Properties predicted by machine learning.

We ran ML-r²SCAN with HSE06 band edges on the point defect C_{O} in RbDyO2 in R-3m (remark: further charges may be stable; 4f levels left out) and found that its charge-state transition level (0/1-) referenced to the VBM is 3.45 eV. We ran ML-DD-RSH-CAM on Cr on Ti's site in Ga4TiO8 in C2/m (remark: further charges may be stable) and found that its charge-state transition level (0/1-) referenced to the VBM is 2.36 eV. We ran ML-DD-RSH-CAM on the point defect F_{S} in BaBiBS4 in C2/m (remark: further charges may be stable) and found that its charge-state transition level (0/1-) referenced to the VBM is 2.85 eV. We ran ML-r²SCAN with HSE06 band edges on interstitial La in LaB7O12 in P-421m (remark: further charges may be stable) and found that its charge-state transition level (0/1-) referenced to the VBM is 6.17 eV. We ran ML-r²SCAN with HSE06 band edges on the point defect Al_{Si} in Zn2GeSiN4 in I-4 (remark: further charges may be stable) and found that its charge-state transition level (0/1-) referenced to the VBM is 0.62 eV. We ran ML-HSE06 on the point defect Va_{Li} in LiRhSe2 in P-3m1 (remark: further charges may be stable) and found that its charge-state transition level (0/1-) referenced to the VBM is 0.07 eV. We ran ML-DD-RSH-CAM on the point defect W_{Ta} in tri-alpha-PbO2-type ZnTa2O6 (remark: further charges may be stable) and found that its charge-state transition level (0/1-) referenced to the VBM is 4.73 eV. When the point defect C_{P} in ZnSnP14 in Pnma is calculated with ML-r²SCAN with HSE06 band edges (remark: further charges may be stable), the charge-state transition level (0/1-) referenced to the VBM is 0.52 eV.